Machine-learning estimates, not calculations

crystal & case & method & result \\
\hline
m-hafnium oxide & (Mnᵢ + P(Hf)) complex & estimated DFT-HSE06 & binding energy (P(Hf)⁺ + Mnᵢ³⁺ ⇌ (P(Hf)-Mnᵢ)⁴⁺, > 0 is attractive) 0.82 eV \\
4H-silicon carbide & (F(C) + Cl(C)) complex & ML-estimated DFT-HSE06 & binding energy (Cl(C)⁺ + F(C)⁺ ⇌ (Cl(C)-F(C))²⁺, > 0 is attractive) 1.2 eV \\